These calculated values have been blurred a little, so none is exact

1. monoclinic HfO2 (P21/c), single O vacancy and the Sr_Hf substitutional defect on neighbouring sites: approximate HSE06 association energy for Sr_Hf(-2) + v_O(+2) → Sr_Hf–v_O(0) 2.17 eV